Estimates, from a fitted model

# ML-estimated volume per atom V₀ [Å³]; ML-estimated Debye characteristic temperature [kelvin]; ML-estimated highest phonon frequency [cm⁻¹]; ML-estimated formation enthalpy [eV/atom]
BaTbFeCaO5: 14.23 410 707 -3.00
AlH4O2F3: 8.31 530 3025 -2.22
LiSeO3F: 13.82 260 960 -1.45
LiVNi3P2S9: 17.96 310 588 -0.66
RbCrBr3: 30.6 140 250 -1.47
Pt3Bi: 17.20 180 163 -0.13
EuIr5 (space group P6/mmm): 17.28 270 222 -0.20
BaCd3H2O8Se: 13.28 280 1760 -1.52
AgH3CrO5: 11.19 260 2380 -1.09
KNaH2C2O4: 12.58 330 2562 -1.32
Na3CuP0.92As0.08CO7: 11.93 410 1658 -1.99
Dy3MoO7: 13.11 420 816 -3.34
LuH8O3F6: 9.18 320 2751 -2.04
BaBFeCl2O3: 17.18 300 1218 -2.40
CsZnC3S3N3: 22.1 180 2080 -0.18
gallium oxychloride: 18.45 280 770 -1.89
KNb2CuPC3: 15.30 390 1075 -0.28
CrH12C8S4: 11.78 250 2958 -0.05
(NLi4)2PdCl6: 15.97 350 720 -1.47
Ba3SnS5: 28.4 220 366 -1.84
KBrO2: 19.42 200 731 -0.82
Ba2InNb0.6Ta0.4Mo0.02O6.06: 14.22 440 811 -2.97
Y2Ti3N6: 11.88 620 759 -1.75
Rb3CoI5: 43.4 110 165 -1.26